Compound	Method	Remark	Result
AlAs0.125Sb0.875/In0.375Al0.25Ga0.375As0.5625P0.4375 on Ge(110)	ML-HSE06 + SOC	this method failed a lab check	electron barrier from AlAs₀.₁₂₅Sb₀.₈₇₅ into In₀.₃₇₅Al₀.₂₅Ga₀.₃₇₅As₀.₅₆₂₅P₀.₄₃₇₅ 0.35 eV
stack with a mixed oxide of tungsten (75%) and samarium (25%) between amorphous SiO₂ and amorphous HfO₂	ML-r²SCAN	a learned potential made the glass; this method failed a lab check; the HfO2 is largely crystalline	ΔV_th -0.257 V